ML estimates for possibly hypothetical materials (not first-principles results)

Calculations on a dilute Ti dopant in manganese (Mn) (I-43m, #217) with ML-DFT-r2SCAN yield a ΔH_sol (elemental solute reference) of -0.53 eV.